crystal, space group, system, theory, remark, result
Y₀.₅Bi₀.₅ScO₃/K₀.₅Na₀.₅Nb₀.₅Sb₀.₅O₃ grown on SrTiO₃(001), -, -, an ML model of a dielectric-dependent hybrid + spin-orbit coupling, this method failed a lab check, conduction band offset (K₀.₅Na₀.₅Nb₀.₅Sb₀.₅O₃ relative to Y₀.₅Bi₀.₅ScO₃) -0.6 eV
TiGa, Pmma, "Ga–Ti antisite pair, charge: 0", ML-DFT-r2SCAN, -, energy required to interchange two atoms on nearby lattice sites 1.8 eV
amorphous Sb37Ga24Se39, -, -, ML-DFT-r2SCAN, a learned potential made the glass, low-frequency dielectric constant 24
amorphous As60Al32In8 oxide, -, -, ML-r²SCAN+rVV10, a learned potential made the glass, mass per unit volume 4.0 g/cm3
anticotunnite dicesium sulfide, -, -, ML-r²SCAN and r²SCAN+rVV10, -, static εr 9
PdMgInGa, Pmmm, -, ML-DFT-r2SCAN, -, ΔHf -0.4 eV atom⁻¹
ordered Ba₁.₅Sr₁.₅Te₂O₉, P2₁, "strontium vacancy diffusion, ion charge: 2, path: the easiest", ML-HSE06 on a learned potential's paths, -, migration barrier 1.4 eV
monolayer HfSe₂/Al(110), -, -, ML-r²SCAN+rVV10, -, unrelaxed separation energy per unit area 0.6 J/m²
BaCoOsO₆, P312, K_Ba defect, ML-r²SCAN with HSE06 band edges, further charges may be stable, (0/−1) acceptor level above the valence band 0.5 eV
ordered Rb₀.₁₂₅Li₀.₈₇₅ScSnPd, P1, -, ML-DFT-r2SCAN, -, conduction-band effective mass 1.2 m_e
PdGa4Ir5, P4/mmm, -, ML-DFT-r2SCAN, -, predicted E_gap 0.0 eV
Rb₂S₂O₃·H₂O, C2/m, -, ML-DFT-r2SCAN, -, conduction-band effective mass 1.4 m_e
GaScO3, R-3, -, ML-DFT-r2SCAN, -, predicted E_gap 4.9 eV
Ni₃Sb contact on ZnO(0001), -, -, ML-r²SCAN with HSE06 band edges, this method failed a lab check, Ec − EF at the interface -0.2 eV
Er(101̄1) on a CsO(011) substrate, -, -, ML-r²SCAN+rVV10, this method failed a lab check, work of interfacial separation 0.3 J/m²
KYS₂(101̄4) covered by Nb₅Ge₃(211), -, -, ML-r²SCAN+rVV10 with HSE06 band edges, this method failed a lab check, Ec − EF at the interface 0.6 eV
YN(100)/Li₃As(0001) heterojunction, -, -, ML-r²SCAN+rVV10 with HSE06 band edges, -, valence band offset (YN relative to Li₃As) -0.5 eV
V2RuSi6, Cccm, -, ML-r²SCAN+rVV10, without LO-TO splitting, highest-frequency Γ mode without LO–TO splitting 482 cm^-1
MnGe₆W₂Se₉S₃, Cc, -, ML-r²SCAN+rVV10, without LO-TO splitting, highest-frequency Γ mode without LO–TO splitting 351 cm^-1
LaY7O8F8, Pbca, "(110) surface, from the bulk band edges", ML-DFT-r2SCAN, -, VBM depth below vacuum 5.9 eV
C12H14I2N2Zn, C2/c, "(11-1) surface, from the bulk band edges", ML-DFT-r2SCAN, -, VBM depth below vacuum 5.8 eV
Pt₆Si₅(001) on a SrY₂O₄(100) substrate, -, -, ML-r²SCAN+rVV10, this method failed a lab check, work of interfacial separation 1.6 J/m²
Pnma SrRuO3(100) on Fm-3m NaI(110), -, -, ML-r²SCAN+rVV10 with HSE06 band edges, this method failed a lab check, Ec − EF at the interface 2.1 eV
C₂H₄As₅NaO₆, C2/c, -, ML-DFT-HSE06, -, predicted E_gap 4.1 eV